Ag2CuGaTe4 (space group I-4) by ML-r²SCAN+rVV10 => interband ε2 (1.25 eV) 4.75
In₅Pt₂Sr (space group Immm) by ML-r²SCAN => interband ε2 (1.25 eV) 38.6
Fe₃Ni₄Te₁₂Au₂ (space group Pmm2) by ML-r²SCAN => interband ε2 (1.25 eV) 26.5
Sc2Zn2Ni4Pt (space group C2/m) by ML-r²SCAN => interband ε2 (1.25 eV) 33.4
AgFeSr₂N (space group P4/mmm) by ML-r²SCAN => interband ε2 (1.25 eV) 10.2
Ba5Sr2Mg10Zn6In (space group R3m) by ML-r²SCAN => interband ε2 (1.25 eV) 27.2
BaPtAc (space group P-6m2) by ML-r²SCAN => interband ε2 (1.25 eV) 20.7
V₂Nb₂Mn₆As₁₁ (space group C2/m) by ML-r²SCAN => interband ε2 (1.25 eV) 25.0
Ga₆CrSc (space group P4/mmm) by ML-r²SCAN => interband ε2 (1.25 eV) 35.2
CuNiP (space group P6₃/mmc) by ML-r²SCAN => interband ε2 (1.25 eV) 14.0
Fe₃Ca₂P₄ (space group P-4m2) by ML-r²SCAN => interband ε2 (1.25 eV) 20.8
MgBi5Zn (space group I-4m2) by ML-r²SCAN => interband ε2 (1.25 eV) 37.3
ClPt₄Ti₂ (space group P4₂/mnm) by ML-r²SCAN => interband ε2 (1.25 eV) 24.2
SnNi₂Te (space group Pmmn) by ML-r²SCAN => interband ε2 (1.25 eV) 27.8
Hf₇AlSi₂₄Ir₈ (space group P4/mmm) by ML-r²SCAN => interband ε2 (1.25 eV) 26.9
Ni₁₀Zn₁₅Am₂Nd₃ (space group P42₁2) by ML-r²SCAN => interband ε2 (1.25 eV) 33.4
Zr₆Ga₄Ge₂Au₃ (space group C2/m) by ML-r²SCAN => interband ε2 (1.25 eV) 26.6
GaNb4O4S4 (space group F-43m) by ML-r²SCAN => interband ε2 (1.25 eV) 1.62
Rh₅HgV₆Nb₂Ti₂ (space group R3m) by ML-r²SCAN => interband ε2 (1.25 eV) 50.7
La₃PPtRh₉ (space group P3m1) by ML-r²SCAN => interband ε2 (1.25 eV) 42.1
Sc₄Th₃Te₃C₄O₆ (space group P3m1) by ML-r²SCAN => interband ε2 (1.25 eV) 1.37
Bi₃ZnSr₂ (space group Fmmm) by ML-r²SCAN => interband ε2 (1.25 eV) 14.6
Ca2GaIr (space group P21/m) by ML-r²SCAN => interband ε2 (1.25 eV) 16.4
IrNi₂O (space group P4/mmm) by ML-r²SCAN => interband ε2 (1.25 eV) 36.7